Approximate values: calculated results with some random noise added.

System: In migration by the vacancy mechanism in BeO (P63mc, wurtzite, on Be's site, paired with a vacancy of Be, charge -1); functional: approximate r²SCAN; upper bound on the 3D migration barrier: about 2.60 eV.
Using approximate HSE, we find that the metastable (0/-1) CTL below the CBM for the Ba_Hf-Sr_Hf associate in baddeleyite-type HfO₂ (remark: the host may rearrange around Ba_Hf–Sr_Hf(0)) is about 3.50 eV.
For 1L-WSi₂N₄/1L-MoSi₂N₄ (remark: this method failed a lab check: barrier for holes), the band offset VBM(MoSi₂N₄) − VBM(WSi₂N₄) at the approximate r²SCAN+rVV10 with HSE06 band edges level of theory is -0.22 eV.
Estimated impurity segregation energy (interface minus bulk Si₀.₅Ge₀.₅) for H as an interstitial at the interface of Si0.5Ge0.5 on Si(001) (0.84×10¹⁴ per cm²) (remark: the alloy is an ordered stand-in) (approximate r²SCAN): about -0.12 eV.
The approximate r²SCAN (VASP, on a learned potential's structure, cutoff ev: 450, mesh ang: 32) result for the segregation energy per defect of a Σ = 5 (310) boundary in copper containing sulfur in interstitial void 1 is -1.13 eV.
The approximate HSE number for the impurity segregation energy (interface minus bulk In₀.₅Ga₀.₅As) of Fe_Al, Fe_Ga or Fe_In at the In₀.₅Al₀.₅As/In₀.₅Ga₀.₅As(001) interface (1.44×10¹⁴ per cm²) is about 0.00 eV.
Approximate r²SCAN (Ansatz, mesh ang: 32) segregation energy per defect for a Σ27(115) grain boundary in Co with Si for its tight atom: about -0.2 eV.
When the Ba_Hf-S_O associate in monoclinic HfO₂ (P2₁/c) is treated with approximate HSE, the metastable (+3/+2) CTL below the CBM is about 4.51 eV.
The approximate r²SCAN result for the minimum computed energy of the pair at 4.59 Å relative to the pair at its shortest separation (total charge -3) of the N_O-Sr_Hf associate in o-HfO₂ (Pca2₁) is -0.32 eV.
System: the F_O-Li_Ga associate in β-Ga₂O₃ (C2/m); functional: approximate r²SCAN; minimum computed energy of the pair at 4.29 Å relative to the pair at its shortest separation (total charge -1): 0.9 eV.
